{"compound": "amorphous SiO2/HfO2 interface modified by an oxide layer of 75 at.% Ca and 25 at.% Ba on a cation basis", "method": "ML-r2SCAN", "remark": "a learned potential made the glass; this method failed a lab check; the HfO2 is largely crystalline", "threshold voltage shift [V]": -1.05}
{"compound": "amorphous (HfO2)0.624(La2O3)0.156(SiO2)0.22", "method": "ML-r2SCAN+rVV10", "remark": "a learned potential made the glass", "elastic modulus (E) [GPa]": 107}
{"compound": "ZrW2(111)/TbAsO4(100) junction", "method": "ML-r2SCAN+rVV10", "remark": "this method failed a lab check", "interface separation energy [J/m^2]": 3.0}
{"compound": "Mn6VCrP8O32", "space_group": "P31m, no. 157", "method": "ML-r2SCAN", "average electron effective mass [m0]": 3}
{"compound": "Gd3O4", "space_group": "P-31m, no. 162", "method": "ML-HSE06", "high-frequency relative permittivity": 5.5}
{"compound": "amorphous In44Ge16Sb9Se31", "method": "ML-r2SCAN+rVV10", "remark": "a learned potential made the glass", "density (d) [g/cm³]": 6.0}
{"compound": "1L MoSSe (Se side down) contacted by TiN(100)", "method": "ML-r2SCAN+rVV10", "W_ad (unrelaxed) [J/m^2]": 0.6}
{"compound": "HfRe3Ti4", "space_group": "Pm-3m, no. 221", "method": "ML-PBEsol", "ρ(300 K) [μΩ cm]": 23}
{"compound": "DyCo5P3", "space_group": "Pnma, no. 62", "method": "ML-r2SCAN", "elastic shear modulus [GPa]": 112}
{"compound": "TiSnAu", "space_group": "I4/mmm, no. 139", "method": "ML-r2SCAN", "heat of formation [eV per atom]": -0.3}
{"compound": "amorphous (BaO)0.71(Ta2O5)0.29", "method": "ML-r2SCAN with HSE06's shift", "remark": "a learned potential made the glass; this method failed a lab check", "predicted band gap energy by the Tauc method [eV]": 5.3}
{"compound": "Mn2Fe7B3O19", "space_group": "Pnma", "method": "ML-r2SCAN+U", "elastic shear modulus [GPa]": 92}
{"compound": "Tb2PrAg3As6", "space_group": "P-4m2", "system": "(101) surface", "method": "ML-RPBE", "RPBE adsorption energy of Cl [eV]": -1.5}
{"compound": "Nb3MoSc2C2", "space_group": "P3m1, no. 156", "method": "ML-r2SCAN", "bulk elastic modulus [GPa]": 161}
{"compound": "YOF(0001) covered by NbFeSb(100)", "method": "ML-r2SCAN+rVV10 with HSE06 band edges", "barrier height for holes going from the film to the substrate [eV]": 3.8}
{"compound": "Cs3Rb3Ta2B8P8", "space_group": "P-1", "system": "(210) surface", "method": "ML-LDA", "ionization potential (IP) [eV]": 3.4}
{"compound": "Sr3ScO5", "space_group": "P21, no. 4", "method": "ML-r2SCAN+U+rVV10", "predicted bandgap energy [eV]": 1.7}
{"compound": "BaRaDy4Te4S4", "space_group": "Pc, no. 7", "system": "(010) facet, from the bulk band edges", "method": "ML-r2SCAN+rVV10", "remark": "4f levels left out", "ionization potential (IP) [eV]": 5.0}
{"compound": "GaAs/Al0.375Ga0.625As interface (substrate: InP(110))", "method": "ML-HSE06 + SOC", "remark": "this method failed a lab check", "barrier height for electrons going from the first layer to the second layer [eV]": 0.3}
{"compound": "Zr2InN(0001)/Sr3Ti2O7(001)", "method": "ML-r2SCAN+rVV10 with HSE06 band edges", "remark": "this method failed a lab check", "Schottky barrier to the conduction band [eV]": 0.0}
{"compound": "BaMg4Co2N4", "space_group": "P4/ncc, no. 130", "method": "ML-HSE06", "high-frequency relative permittivity": 6.5}
{"compound": "SnNbN3", "space_group": "P21/m", "method": "ML-r2SCAN", "average electron effective mass [m0]": 0.6}
{"compound": "amorphous Ga18Ag6Ge35As41", "method": "ML-r2SCAN", "remark": "a learned potential made the glass", "DC dielectric constant": 23}
{"compound": "Ga4Ge3SiSe4", "space_group": "P-3m1, no. 164", "method": "ML-r2SCAN+D4", "bulk elastic modulus [GPa]": 36}